Estimated by a model fitted to DFT

Formula	Method	Remark	Work of separation [J/m²]
PdCoO2(01−11) with a Cu3Au(111) overlayer	ML-r2SCAN+rVV10	this method has passed no lab check, and failed one on pairs that react	2.03
NaTl-type LiGa(100) covered by monoclinic Ir4Si5(001)	ML-r2SCAN+rVV10	-	2.34
hexagonal Hf5Al3N(10-10) covered by fcc Pd(111)	ML-r2SCAN+rVV10	-	4.82
TiO2(110) [P42/mnm] covered by tetragonal CoPt(001)	ML-r2SCAN+rVV10	this method failed a lab check: work of separation	1.54
I41/amd Sn(101) on Cmcm SnSe(111)	ML-r2SCAN+rVV10	this method failed a lab check: work of separation	0.59
cubic Ge(100) covered by TiO2(100) [P42/mnm]	ML-r2SCAN+rVV10	-	0.8
chalcopyrite AgInTe2(110) covered by trigonal TiSe2(0001)	ML-r2SCAN+rVV10	this method failed a lab check: work of separation	0.24
P-3m1 Ni2In3(10-10) on P3121 BaZnO2(10-10)	ML-r2SCAN+rVV10	this method failed a lab check: work of separation	1.31